Estimates, from a fitted model

Columns: ML-estimated fundamental gap [eV]; ML-estimated bulk modulus B [GPa]; ML-estimated energy of formation [eV/atom]; ML-estimated coefficient of thermal expansion [10⁻⁶/K]
CrRbTe₂: 0.80 34.8 -0.74 17.4
EuTaO₄: 4.40 170 -3.44 6.4
Sr₂ZnIn₂Se₄O₁₄: 4.37 52 -1.73 16.2
Ga4Cu1.7Ag0.3Se7: 1.58 53 -0.63 9.1
Zr₃Pd₃Sb₄ [I-43d, No. 220]: 0.31 117 -0.85 11.9
Al₀.₃₄Ga₀.₆₆As: 1.88 75 -0.49 5.8
BaSn₂Te₅: 0.66 22.2 -0.68 17.1
Ag₅PS₄Cl₁.₃₁I₀.₆₉: 2.55 36.7 -0.36 19.0
NaAs₀.₉₇Ru₀.₀₃F₆ [R-3, No. 148]: 3.96 8.0 -2.53 32.7
SrDy₂S₄: 2.92 69 -2.40 11.9
SbN: 1.38 51 0.20 10.9
Ba₃CuIrO₆: 0.70 99 -2.12 12.6
Tl₇AsP₂O₁₀: 3.06 25.2 -1.55 24.5
Zn0.8Mg0.2Se: 2.91 61 -0.99 7.5
ZnRh₂O₃.₇₆Se₀.₂₄: 1.94 193 -1.19 6.7
Tl₁.₄Ag₀.₆ZnSnSe₄: 1.29 27.0 -0.48 12.5
SrSi₅.₈₂Ge₀.₁₈N₈: 3.69 159 -1.27 4.0
CaBa3O4: 4.32 81 -2.95 15.5
LuAg(MoO4)2 [P2/c]: 2.82 108 -2.21 10.9
HgBa1.88Pb0.12CuO4.07: 1.59 73 -1.80 12.1
GeSeTe: 1.06 21.3 -0.22 13.3
Al₂Ag₂Te₃S: 2.34 49.0 -0.54 7.5
Mo0.6Te0.4Nb2O7: 2.45 95 -2.46 5.4
K0.5Rb0.5TaWO6: 3.60 88 -2.60 6.8